Estimated by a model fitted to DFT

We ran surrogate HSE06 on interstitial K adjacent to a vacancy left by a missing Ca atom in CaF2 (Fm-3m) (remark: shallow levels aren't counted) and found that its +1/0 thermodynamic level (from VBM) is 1.35 eV. When Al occupying one Ge site adjacent to Sr at a site normally held by Ge in tetragonal GeO2 is calculated with ML-predicted HSE06 (remark: shallow levels aren't counted), the transition level above valence band (0/-1) is 0.9 eV. When B on Al's site next to Sn on Al's site in wurtzite AlN is calculated with ML-predicted HSE06 (remark: shallow levels aren't counted), the +2/+1 ionization level above the VBM is 0 eV. We ran ML-HSE06 on a complex of boron in place of one cerium atom and indium substituting for cerium in fluorite CeO2 (remark: shallow levels aren't counted) and found that its thermodynamic charge transition level (+1/0) from the valence band is 0.83 eV. When As on Hf's site next to In on Zr's site in HfZrO4 (Pc) (an ordered alloy) is calculated with ML-predicted HSE06 (remark: shallow levels aren't counted), the energy of the -2/-4 transition above the valence band top is 4.92 eV. We ran ML-predicted HSE06 on one Mn atom in place of a host B atom and an extra H atom between lattice sites on neighbouring sites in BN (F-43m) (remark: shallow levels aren't counted) and found that its location of ε(0/-1) above the valence band edge is 4.87 eV. When the As_Ga-In_Ga pair in zinc-blende GaAs is calculated with surrogate HSE06 (remark: shallow levels aren't counted), the ε(+2/+1) above the valence band maximum is 0.46 eV. When the B_Mg-Cl_i pair in rock-salt MgO is calculated with ML-estimated HSE06 (remark: shallow levels aren't counted), the ε(0/-2) − E_V is 6.32 eV. We ran ML-predicted HSE06 on a vacancy of W next to interstitial Mn in bulk 2H-WSe2 (remark: shallow levels aren't counted) and found that its transition level above valence band (-1/-2) is 1.43 eV. We ran surrogate HSE06 on the nearest-neighbour pair of substitutional C on the Al site and Si substituting for O in α-Al2O3 (remark: shallow levels aren't counted) and found that its thermodynamic +3/+1 level above the valence band is 3.08 eV. We ran estimated HSE06 on a vacancy of Hf next to a vacancy of Hf in HfO2 (Pca21) (remark: shallow levels aren't counted) and found that its thermodynamic 0/-1 level above the valence band is 1.62 eV. We ran estimated HSE06 on the first-neighbour pair formed by the F interstitial and Cl on the O sublattice in wurtzite ZnO (remark: shallow levels aren't counted) and found that its transition level above valence band (+1/0) is 0.07 eV. We ran ML-estimated HSE06 on Si on Ga's site next to interstitial Mn in wurtzite GaN (remark: shallow levels aren't counted) and found that its location of ε(+4/+3) above the valence band edge is 0.06 eV. When a complex of Ag at a Si site and Bi on the Si site in 4H-SiC is calculated with ML-estimated HSE06 (remark: shallow levels aren't counted), the position of the 0/-1 level above the VBM is 1.27 eV. We ran estimated HSE06 on the B_Zr substitutional defect as a nearest neighbour of the Si-on-O substitution in monoclinic ZrO2 (remark: shallow levels aren't counted) and found that its position of the -1/-2 level above the VBM is 3.74 eV. When the first-neighbour pair formed by the Na interstitial and K substituting for Si in quartz (SiO2) (P3221) is calculated with ML-estimated HSE06 (remark: shallow levels aren't counted), the (+1/0) level measured from the valence band maximum is 1.02 eV.